## Co2Si(101) [Pnma]/Cu2HgGeS4(110) [I-42m] interface
ML-r2SCAN+rVV10 with HSE06 band edges results
remark: this method failed a lab check
electron injection barrier: 0.32 eV

## Nb3Te(100) [Pm-3n]/Si(100) [Fd-3m] interface
ML-r2SCAN+rVV10 with HSE06 band edges results
remark: this method failed a lab check
electron injection barrier: 0.52 eV

## P63/mmc Pr(0001) on Pnma BaI2(001), fit 3
ML-r2SCAN+rVV10 with HSE06 band edges results
remark: this method failed a lab check; 4f levels left out
electron injection barrier: 0.58 eV

## C2/m Ta2Te3(20-1) on Pna21 BiInO3(100)
ML-r2SCAN+rVV10 with HSE06 band edges results
remark: this method failed a lab check
electron injection barrier: 1.94 eV

## Ta2Ni(211) [I4/mcm]/Be2C(111) [Fm-3m] interface
ML-r2SCAN+rVV10 with HSE06 band edges results
remark: this method failed a lab check
electron injection barrier: 1.09 eV

## CuSe2(010) [Pnnm]/CuI(10-10) [P6_3mc] interface
ML-r2SCAN+rVV10 with HSE06 band edges results
remark: this method failed a lab check
electron injection barrier: 2.21 eV

## R-3m Pt2Te3(0001) on Fm-3m Cs2ZrI6(110), fit 2
ML-r2SCAN+rVV10 with HSE06 band edges results
remark: this method failed a lab check
electron injection barrier: 0.65 eV

## Ta3Al2C(110) [P4_132]/YCrO3(100) [Pnma] interface
ML-r2SCAN+rVV10 with HSE06 band edges results
remark: this method failed a lab check
electron injection barrier: 1.51 eV

## Pmmn Cu3Al(001) on P4/nmm ThOSe(001)
ML-r2SCAN+rVV10 with HSE06 band edges results
remark: this method failed a lab check
electron injection barrier: -0.24 eV

## Ta2C(0001) [P-3m1]/GaP(110) [F-43m] interface
ML-r2SCAN+rVV10 with HSE06 band edges results
remark: this method failed a lab check
electron injection barrier: 0.97 eV

## Nb(110) [Im-3m]/TaVO5(100) [Pnma] interface
ML-r2SCAN+rVV10 with HSE06 band edges results
remark: this method failed a lab check
electron injection barrier: 0.06 eV

## CuAl(001) [C2/m]/La2O3(0001) [P-3m1] interface
ML-r2SCAN+rVV10 with HSE06 band edges results
remark: this method failed a lab check
electron injection barrier: 1.59 eV

## Fm-3m Ir(111) on Fm-3m CaF2(110)
ML-r2SCAN+rVV10 with HSE06 band edges results
remark: this method failed a lab check
electron injection barrier: 4.45 eV

## I4/mcm TiSb2(101) on I222 Ag2BaSnS4(010)
ML-r2SCAN+rVV10 with HSE06 band edges results
remark: this method failed a lab check
electron injection barrier: 0.86 eV

## PtGe(011) [Pnma]/AgGaSe2(101) [I-42d] interface
ML-r2SCAN+rVV10 with HSE06 band edges results
remark: this method failed a lab check
electron injection barrier: 0.44 eV

## In(110) [I4/mmm]/NaCl(100) [Fm-3m] interface
ML-r2SCAN+rVV10 with HSE06 band edges results
remark: this method failed a lab check
electron injection barrier: 2.78 eV

## Im-3m Ta(100) on P4/nmm BiOF(001)
ML-r2SCAN+rVV10 with HSE06 band edges results
remark: this method failed a lab check
electron injection barrier: 0.56 eV

## TmTl(100) [Pm-3m]/AlSb(110) [F-43m] interface, lattice match 2
ML-r2SCAN+rVV10 with HSE06 band edges results
remark: this method failed a lab check; 4f levels left out
electron injection barrier: 0.87 eV

## Ag(100) [Fm-3m]/YPO4(100) [I4_1/amd] interface, lattice match 2
ML-r2SCAN+rVV10 with HSE06 band edges results
remark: this method failed a lab check
electron injection barrier: 3.32 eV

## V2GaC(0001) [P6_3/mmc]/Ba4Sb2O(001) [I4/mmm] interface
ML-r2SCAN+rVV10 with HSE06 band edges results
remark: this method failed a lab check
electron injection barrier: -0.19 eV

## IrO2(110) [P4_2/mnm]/Sr3SiO(100) [Pnma] interface
ML-r2SCAN+rVV10 with HSE06 band edges results
remark: this method failed a lab check
electron injection barrier: 0.78 eV

## TiN(100) [Fm-3m]/HfO2(100) [Pca2_1] interface
ML-r2SCAN+rVV10 with HSE06 band edges results
remark: this method failed a lab check
electron injection barrier: 1.50 eV

## Bi3Se4(0001) [R-3m]/SrCO3(100) [Pnma] interface
ML-r2SCAN+rVV10 with HSE06 band edges results
remark: this method failed a lab check
electron injection barrier: 3.86 eV

## WSi2(101) [I4/mmm]/GaP(110) [F-43m] interface
ML-r2SCAN+rVV10 with HSE06 band edges results
remark: this method failed a lab check
electron injection barrier: 1.01 eV